crystal & symmetry & case & method & surface formation energy [J/m²] \\
\hline
LiInMo2O8 & P2/c & (210) surface & ML-r2SCAN & 0.56 \\
Ti3FeIr4Pd2 & Immm & (121) surface & ML-r2SCAN & 2.28 \\
(11$\bar{2}$3)-oriented rhombohedral La$_{2}$Co$_{3}$Ge surface & R$\bar{3}$m & - & ML-r2SCAN & 0.84 \\
BiTa3(PO4)6 & R3 & (3-1-21) surface & ML-r2SCAN & 0.95 \\